# Learned estimates of DFT results for known or invented materials (not simulated directly)

* amorphous 51ZrO₂·39HfO₂·10SrO: ML-r2SCAN with HSE06's shift (remark: a learned potential made the glass; this method failed a lab check) predicted optical band gap E_g from the Tauc plot 5.25 eV
* Fdd2 Ba3P4(110) on I4/mcm Zr2Ni(211): ML-r2SCAN+rVV10 (remark: this method failed a lab check) work of separation W_sep 2.20 J/m2
* WGe2 (I4/mmm), Ge migration by the interstitial mechanism, path: the easiest: ML-r2SCAN on a learned potential's paths migration energy 0.28 eV
* manganese metal (Mn) (I-43m, cubic), dilute Ni impurity: ML-r2SCAN solution energy relative to the elemental solute -0.53 eV